| Crystal | Symmetry | System | Theory | Remark | Result |
|---|---|---|---|---|---|
| Sc3InS6 | R3 | Fe on Sc's site | ML-r²SCAN with HSE06 band edges | further charges may be stable | (+1/0) CTL above the VBM 0.3 eV |
| tetragonal V2Co2Rh | P4/mbm | - | ML-r2SCAN meta-GGA | - | plasma frequency ωp 2.9 eV |
| rhombohedral Sr6IrAs2F3 | R3 | - | ML-r²SCAN+rVV10 | - | hole eff. mass 4 m_0 |
| RbGdYCl4 | P1 | - | ML-r2SCAN meta-GGA | - | bulk modulus B0 20 GPa |
| monoclinic SrHf4N6 | Pm | - | ML-r2SCAN meta-GGA | without LO-TO splitting | ω_max(Γ) 757 1/cm |
| orthorhombic MgLu2O4 | Iba2 | temperature: 300 | ML-r2SCAN meta-GGA | - | isotopically pure average lattice thermal conductivity at 300 K (r2SCAN, BTE) 11 W/(m·K) |
| monoclinic CoTi4S8 | C2/m | (0 0 1) slab | ML-r2SCAN meta-GGA | - | γ_surf 0.4 J/m² |
| amorphous Al0.6Ge0.4O1.7 on Ge | - | - | ML-r²SCAN with hybrid band edges | a learned potential made the glass; this method failed a lab check | ΔEc (Al0.6Ge0.4O1.7 relative to Ge) 1.9 eV |
| InAsSb (Sb fraction 0.125)/Al0.3125Ga0.6875As0.25Sb0.75 heterostructure on GaSb(001) | - | - | ML-HSE06 + spin-orbit coupling | this method failed a lab check | electron barrier from InAs0.875Sb0.125 into Al0.3125Ga0.6875As0.25Sb0.75 0.9 eV |
| SrTa3O4 | P4mm | (110) surface | an ML model of the study of adsorption in HSE06+D4 (starting from r²SCAN's structures) | - | H adsorption energy (HSE06+D4) -1.2 eV |
| tetragonal TaW4Nb | P4mm | - | ML-revTPSS | - | predicted energy gap 0.0 eV |
| tetragonal Ra3BN3 | P4/mmm | B_{i} | ML-HSE06 hybrid DFT | further charges may be stable | (+1/0) CTL above the VBM 1.2 eV |
| Mg | I4/mmm | (114) surface | ML-r2SCAN meta-GGA | - | WF 3.7 eV |
| trigonal RbInVBr6 | P-31c | (10-12) slab, from the bulk band edges | ML-r²SCAN+rVV10 | - | ionization energy 5.7 eV |
| lithium cyanamide (101) [I4/mmm]/potassium tantalate (100) [Pm-3m] heterointerface | - | - | ML-r²SCAN+rVV10 with HSE06 band edges | - | hole barrier from Li2CN2 into KTaO3 1.3 eV |
| In(101) on KCl(001) (rock salt structure) | - | - | ML-r²SCAN+rVV10 with HSE06 band edges | - | electron Schottky barrier 2.7 eV |